These calculated values have been blurred a little, so none is exact

approximate HSE06 predicts that substitutional B on the Si site adjacent to one C atom in an interstitial position in diamond cubic Si (space group Fd-3m) has a binding energy (positive if they attract) (B_Si(-1) + C_i(+1) + h⁺ → B_Si–C_i(+1)) of 2.14 eV. approximate r2SCAN predicts that the interstitial N atom with charge 0 in MoS2 (bulk 2H, unpaired electrons: 1) has a rate-limiting migration barrier (within the (0 0 1) plane) of 2.33 eV. approximate HSE06 gives an aluminum atom occupying a gallium site next to a fluorine atom at an interstitial site in InGaZnO4 (space group P2/m) (an ordered alloy) (remark: Al_Ga–F_i can rearrange into a lower defect; F_i can rearrange into a lower defect) a binding energy of the +2 complex of 0.6 eV. approximate HSE06 gives a hydrogen atom at an interstitial site beside silicon on the hafnium site in hafnon, HfSiO4 an energy lowering upon pairing, Si_Hf(0) + H_i(+1) → Si_Hf–H_i(+1) of 1.44 eV. approximate HSE06 gives the Ga_As-V_As pair in cubic GaAs (remark: Ga_As–v_As can rearrange into a lower defect; v_As can rearrange into a lower defect) an energy lowering upon pairing, Ga_As(-2) + v_As(+1) → Ga_As–v_As(-1) of 0.75 eV. approximate HSE06 gives Mg substituting for Zr next to Si substituting for Zr in m-ZrO2 (remark: some electrons of Mg_Zr–Si_Zr(-3) may be the host's own; some electrons of Si_Zr(-2) may be the host's own) a binding energy at E_F = the conduction band's bottom of -0.16 eV. approximate HSE06 gives the S_O-Sn_Hf pair in monoclinic HfO2 (remark: a level of S_O–Sn_Hf may be missing) a binding energy for S_O(+2) + Sn_Hf(0) → S_O–Sn_Hf(+2) of 0.59 eV. approximate HSE06 predicts that the nearest-neighbour configuration of one S atom in place of a host C atom and S at a site normally held by C in diamond (C) has a pair binding energy at total charge +2 of 0.1 eV.